formula; theory; remark; result
monolayer WSSe (Se side down) contacted by TiS2; ML-r2SCAN+rVV10 with HSE06 band edges; this method failed a lab check; electron barrier height 2.02 eV
interface between VPd3 and Si(001), with O segregated at the interface; ML-r2SCAN with HSE06 band edges; this method failed a lab check; electron barrier height 0.64 eV
amorphous 65SiO2–32MgO–3SrO (mol%); ML-r²SCAN; a learned potential made the glass; predicted gap with tail states 4.36 eV
In0.25Al0.75N/In0.3125Al0.5625Ga0.125N on GaN(0001); ML-HSE06 with spin–orbit coupling; this method failed a lab check; valence band lineup (In0.25Al0.75N measured from In0.3125Al0.5625Ga0.125N) -0.22 eV